Formula, Theory, Result
cubic GaAs(110) covered by cubic Si(100), ML-r²SCAN+rVV10 with HSE06 band edges, valence band offset ΔEv (positive if lower in GaAs) 0.02 eV
cubic AlAs(111)A covered by rhombohedral GeSb2Te4(0001), ML-r²SCAN+rVV10 with HSE06 band edges, valence band offset ΔEv (positive if lower in AlAs) 0.15 eV
orthorhombic Te2SO7(010) covered by cubic SiGe(110), ML-r²SCAN+rVV10 with HSE06 band edges, valence band offset ΔEv (positive if lower in Te2SO7) 3.66 eV
monoclinic NiPS3(001) covered by tetragonal Cs2HgO2(001), ML-r²SCAN+rVV10 with HSE06 band edges, valence band offset ΔEv (positive if lower in NiPS3) 1.37 eV
F-43m AlAs(110) on F-43m SiGe(110), ML-r²SCAN+rVV10 with HSE06 band edges, valence band offset ΔEv (positive if lower in SiGe) -1.07 eV
"tetragonal Bi2O2Se(103) covered by tetragonal BiOCl(001), fit 2", ML-r²SCAN+rVV10 with HSE06 band edges, valence band offset ΔEv (positive if lower in Bi2O2Se) -2.63 eV
monoclinic AlGa3N4(010) [wurtzite (11-20)] covered by monoclinic HfO2(11-1), ML-r²SCAN+rVV10 with HSE06 band edges, valence band offset ΔEv (positive if lower in AlGa3N4) -1.24 eV
"Pnma SrZrO3(001) on Amm2 KNbO3(010), fit 2", ML-r²SCAN+rVV10 with HSE06 band edges, valence band offset ΔEv (positive if lower in KNbO3) -0.02 eV
P-4m2 CdZnTe2(100) [zincblende (110)] on P21/c TaON(100), ML-r²SCAN+rVV10 with HSE06 band edges, valence band offset ΔEv (positive if lower in TaON) 2.19 eV
orthorhombic Zn2SnO4(010) [spinel (110)] covered by orthorhombic Cs2Se3(010), ML-r²SCAN+rVV10 with HSE06 band edges, valence band offset ΔEv (positive if lower in Zn2SnO4) 1.07 eV
tetragonal MnO2(100) covered by SiO2(101) (P41212), ML-r²SCAN+rVV10 with HSE06 band edges, valence band offset ΔEv (positive if lower in MnO2) -1.05 eV
"cubic GaSb(111)B covered by cubic CsF(100), fit 3", ML-r²SCAN+rVV10 with HSE06 band edges, valence band offset ΔEv (positive if lower in GaSb) -4.64 eV
tetragonal BiOBr(001) covered by cubic LiCl(100), ML-r²SCAN+rVV10 with HSE06 band edges, valence band offset ΔEv (positive if lower in BiOBr) 0.03 eV
orthorhombic TaVO5(100) covered by t-HfO2(101), ML-r²SCAN+rVV10 with HSE06 band edges, valence band offset ΔEv (positive if lower in TaVO5) 0.66 eV
tetragonal Sr2TiO4(001) covered by orthorhombic Rb2Se3(010), ML-r²SCAN+rVV10 with HSE06 band edges, valence band offset ΔEv (positive if lower in Sr2TiO4) 0.74 eV
"cubic GaAs(111)A covered by ε-ZnO2H2(101), fit 2", ML-r²SCAN+rVV10 with HSE06 band edges, valence band offset ΔEv (positive if lower in GaAs) -3.54 eV
rhombohedral RbLaSe2(0001) covered by trigonal MgO2H2(0001), ML-r²SCAN+rVV10 with HSE06 band edges, valence band offset ΔEv (positive if lower in RbLaSe2) -3.54 eV
hexagonal BeO(11-20) covered by cubic Si(111), ML-r²SCAN+rVV10 with HSE06 band edges, valence band offset ΔEv (positive if lower in BeO) 4.77 eV
orthorhombic SrZrO3(010) covered by rhombohedral Bi2Te3(0001), ML-r²SCAN+rVV10 with HSE06 band edges, valence band offset ΔEv (positive if lower in SrZrO3) 1.29 eV
orthorhombic Ca3GeO(001) covered by cubic SrSe(100), ML-r²SCAN+rVV10 with HSE06 band edges, valence band offset ΔEv (positive if lower in Ca3GeO) -3.27 eV
tetragonal AgLaOS(001) covered by rhombohedral BaTiO3(11-20), ML-r²SCAN+rVV10 with HSE06 band edges, valence band offset ΔEv (positive if lower in AgLaOS) -2.38 eV
"hexagonal K3As(10-11) covered by trigonal BaMg2Bi2(10-11), fit 3", ML-r²SCAN+rVV10 with HSE06 band edges, valence band offset ΔEv (positive if lower in K3As) 0.53 eV
tetragonal Si3Ge(112) [diamond structure (110)] covered by cubic Rb2S(110), ML-r²SCAN+rVV10 with HSE06 band edges, valence band offset ΔEv (positive if lower in Si3Ge) -2.27 eV
R-3 ZnTiO3(0001) on F-43m BeSe(110), ML-r²SCAN+rVV10 with HSE06 band edges, valence band offset ΔEv (positive if lower in BeSe) -1.83 eV
Cc Cu2SnS3(010) on Imma SiB3(010), ML-r²SCAN+rVV10 with HSE06 band edges, valence band offset ΔEv (positive if lower in SiB3) 0.76 eV
"tetragonal InGaSb2(100) [zincblende (110)] covered by cubic TiPtGe(110), fit 3", ML-r²SCAN+rVV10 with HSE06 band edges, valence band offset ΔEv (positive if lower in InGaSb2) -0.01 eV
antifluorite K2Te(111) covered by cuprite Cu2O(111), ML-r²SCAN+rVV10 with HSE06 band edges, valence band offset ΔEv (positive if lower in K2Te) 0.88 eV
anticotunnite Cs2S(101) covered by tetragonal InGaP2(001) [zincblende (100)], ML-r²SCAN+rVV10 with HSE06 band edges, valence band offset ΔEv (positive if lower in Cs2S) 0.76 eV
I4/mmm Ba4Sb2O(001) on P-43n Ag3PO4(110), ML-r²SCAN+rVV10 with HSE06 band edges, valence band offset ΔEv (positive if lower in Ag3PO4) 1.78 eV
"cubic Xe(111) covered by cubic ZnSe(110), fit 2", ML-r²SCAN+rVV10 with HSE06 band edges, valence band offset ΔEv (positive if lower in Xe) 2.00 eV
monoclinic Sc2Si2O7(110) covered by cubic BeS(110), ML-r²SCAN+rVV10 with HSE06 band edges, valence band offset ΔEv (positive if lower in Sc2Si2O7) 2.48 eV
"t-HfO2(101) covered by cubic InSb(111)A, fit 2", ML-r²SCAN+rVV10 with HSE06 band edges, valence band offset ΔEv (positive if lower in HfO2) 4.37 eV